Rough figures, taken from calculations and perturbed at random.

Question: For In0.0625Ga0.9375As/AlAs on In0.0625Ga0.9375As(001), what is the barrier height for holes going from the first layer to the second layer in approximate HSE06+SOC? Answer: about 0.5 eV.
Result for the Cd₀.₅₆₂₅Hg₀.₄₃₇₅Te–CdTe₀.₅₆₂₅Se₀.₄₃₇₅ heterointerface on CdTe(001), approximate HSE06+SOC level, barrier height for holes going from the first layer to the second layer: 0.5 eV.
System: the InAs₀.₁₈₇₅P₀.₃₇₅Sb₀.₄₃₇₅–InAs heterointerface on InAs(001); functional: approximate HSE06+SOC; barrier height for holes going from the first layer to the second layer: about 0.3 eV.
At the approximate HSE06+SOC level, the barrier height for holes going from the first layer to the second layer for the In₀.₅Ga₀.₅As₀.₁₈₇₅Sb₀.₈₁₂₅–InAs heterointerface on InAs(001) is 0.57 eV.
Checked the approximate HSE06+SOC barrier height for holes going from the first layer to the second layer for the In₀.₂₅Al₀.₇₅As₀.₁₂₅P₀.₈₇₅–Ga₀.₁₈₇₅Al₀.₈₁₂₅P heterointerface on GaP(001) and got about 0.34 eV.
